This document contains no calculations or measurements, only machine-learned estimates of what each named method would give. Some random noise has been added.

Estimated impurity-modified work of separation for the Bi(0001)/Sc-ended aluminium diboride-type ScB2(0001) junction incorporating 9.0 atoms of S per square nanometre (remark: this method has passed no lab check, and failed one on pairs that react) (estimated r2SCAN+rVV10): 0.6 J/m2.
The complex binding energy (sum of the two neutral formation energies minus that of the neutral pair) that estimated HSE06 assigns to Te occupying one Ge site adjacent to the Ti-on-Ge substitution in germanium is 1.1 eV.
With exchange and correlation described by estimated r2SCAN+rVV10, the relaxed separation energy per unit area for Rh(111) on ZrO2(-111) (baddeleyite structure) with Al impurities at 8.3e14 cm⁻² between them (remark: this method failed a lab check: a work of adhesion's change between two substrates) is 2.0 J/m2.
Going by estimated HSE06, the total neutral-cluster binding energy for a complex of one vacancy and one Te and two C on adjoining lattice sites in silicon should be 3.70 eV.
For one Pd atom in an interstitial position in the interfacial region of GdSi/Si(110) (remark: an idealized interface), the segregation energy (minimum dopant energy over interface sites minus its energy within the semiconductor) expected from estimated r2SCAN is -2.4 eV.
